Surrogate-model predictions

HfO2 [Pca21], interstitial Li beside La in place of one Hf atom
functional: estimated HSE06
binding energy in the neutral charge state: 5.15 eV

rutile GeO2, S_O-Y_Ge pair
functional: ML-estimated HSE06
binding energy of the complex formed via S_O(+1) + Y_Ge(-1) → S_O–Y_Ge(0): 0.73 eV

zinc-blende GaP, nearest-neighbour pair of W substituting for Ga and a single O atom replacing P
functional: ML-estimated HSE06
remark: shallow levels aren't counted
location of ε(-1/-2) above the valence band edge: 2.18 eV

diamond-cubic Ge, Bi substituting for Ge next to a vacancy on the Ge site
functional: ML-HSE06
remark: shallow levels aren't counted
E(-2/-3) − E_VBM: 0.6 eV

wurtzite AlN, Sb_Al substitution paired with an extra, interstitial H atom
functional: ML-estimated HSE06
defect-pair binding energy for Sb_Al(+2) + H_i(-1) → Sb_Al–H_i(+1): 1.99 eV

zinc-blende ZnTe, N-on-Te substitution and Hf on the Zn sublattice side by side
functional: ML-predicted HSE06
energy released by the reaction Hf_Zn(+2) + N_Te(-1) → Hf_Zn–N_Te(+1): 1.02 eV

Hf0.5Zr0.5O2 in hafnia's polar orthorhombic form, with Hf and Zr in alternate (001) planes, C substituting for Hf paired with one Li atom in place of a host Hf atom at nearest-neighbour distance
functional: ML-predicted HSE06
remark: shallow levels aren't counted
thermodynamic charge transition level (+1/0) from the valence band: 0.96 eV

beta-Si3N4, Ca in place of one Si atom paired with a Si atom occupying a N site
functional: estimated HSE06
pair binding energy at total charge 0: 2.82 eV

cubic CdTe, first-neighbour pair formed by Li substituting for Cd and substitutional Ti on the Cd site
functional: ML-HSE06
remark: shallow levels aren't counted
energy of the 0/-1 transition above the valence band top: 1.15 eV

fluorite CaF2, Y_Ca bound to a nearest-neighbour Ca vacancy carrying total charge -1
functional: ML-predicted HSE06
migration barrier: 2.78 eV

θ-Al2O3, F_O-I_O pair
functional: ML-estimated HSE06
remark: shallow levels aren't counted
transition level above valence band (+2/0): 5.08 eV

ZrSiO4 [I41/amd], Ag on Zr's site next to Be on Si's site
functional: ML-HSE06
remark: shallow levels aren't counted
ε(0/-1) above the valence band maximum: 0.89 eV

Pt [Fm-3m], Pt-site Ag with an adjacent Pt vacancy, fcc
functional: estimated r2SCAN
diffusion barrier: 1.46 eV

monoclinic ZrO2, Mo-on-Zr substitution and the Ti-on-Zr substitution side by side
functional: ML-estimated HSE06
reaction energy gain for Mo_Zr(-1) + Ti_Zr(-1) → Mo_Zr–Ti_Zr(-2): -0.11 eV

monoclinic Ga2O3, Mo occupying one Ga site with one Si atom in place of a host O atom as its nearest neighbour
functional: estimated HSE06
binding energy (attraction positive) for Mo_Ga(+1) + Si_O(0) → Mo_Ga–Si_O(+1): 0.98 eV

C [Fd-3m], S migration by the interstitial mechanism, diamond-cubic, charge +2
functional: ML-estimated HSE06
migration energy: 2.28 eV

hafnon, HfSiO4, La on Hf's site next to Te on O's site
functional: ML-estimated HSE06
binding energy (positive if they attract) (La_Hf(-1) + Te_O(+3) → La_Hf–Te_O(+2)): 1.69 eV

wurtzite GaN [P63mc], copper substituting for gallium next to rhenium substituting for gallium
functional: ML-estimated HSE06
binding energy (positive if they attract) (Cu_Ga(-1) + Re_Ga(+3) → Cu_Ga–Re_Ga(+2)): 1.6 eV

SrTiO3 [I4/mcm], Sc migration by the interstitial mechanism, tetragonal, charge +3
functional: ML-r2SCAN
migration energy: 1.55 eV

In0.5Ga0.5As, with In and Ga in alternate (001) planes (the real alloy is mostly random), interstitial Hf atoms carrying total charge +4
functional: ML-estimated r2SCAN
migration barrier: 1.67 eV

InGaZnO4 [P2/m], Ge_Zn-Zr_Zn complex, an ordered alloy
functional: ML-estimated HSE06
pair binding energy (Ge_Zn(+2) + Zr_Zn(+2) + 2 e⁻ → Ge_Zn–Zr_Zn(+2)): -0.71 eV

bixbyite In2O3, Hf on In's site next to S on O's site
functional: surrogate HSE06
remark: shallow levels aren't counted
transition level for +3/+1 relative to the VBM: 1.25 eV

Si, Cr on interstitial sites [+1], diamond-cubic
functional: surrogate r2SCAN
migration energy: 0.76 eV

wurtzite ZnO, one F atom in place of a host O atom and C at a site normally held by O side by side
functional: estimated HSE06
energy released by the reaction C_O(-1) + F_O(+1) → C_O–F_O(0): 0.63 eV

anatase TiO2, W on the Ti sublattice immediately neighbouring a single W atom replacing Ti
functional: ML-predicted HSE06
remark: shallow levels aren't counted
+2/+1 level, VBM-referenced: 3.46 eV

ZnS [F-43m], interstitial Ta in charge state +1, zinc-blende
functional: ML-estimated r2SCAN
migration energy: 1.19 eV

α-quartz SiO2 [P3221], Re on Si's site next to interstitial Na
functional: surrogate HSE06
defect-pair binding energy for Re_Si(0) + Na_i(-1) → Re_Si–Na_i(-1): 1.99 eV

BN [F-43m], migration of interstitial Ca, zinc-blende, charge +2
functional: ML-predicted HSE06
migration enthalpy: 1.8 eV

MoS2, Ni in interstitial configuration in the +1 charge state, bulk 2H
functional: ML-r2SCAN
hopping barrier for long-range diffusion: 0.67 eV

La2O3 [P-3m1], phosphorus hopping via vacancies, hexagonal, on O's site, paired with a vacancy of O, charge -1
functional: ML-HSE06
hopping barrier for long-range diffusion: 2.75 eV

litharge-type SnO, Mn-on-Sn substitution as a nearest neighbour of substitutional K on the Sn site
functional: ML-predicted HSE06
remark: shallow levels aren't counted
ε(0/-1) referenced to the valence band edge: 0.5 eV

4H-SiC, one Ti atom in place of a host C atom adjacent to one W atom in place of a host C atom
functional: estimated HSE06
remark: shallow levels aren't counted
E(0/-1) − E_VBM: 2.92 eV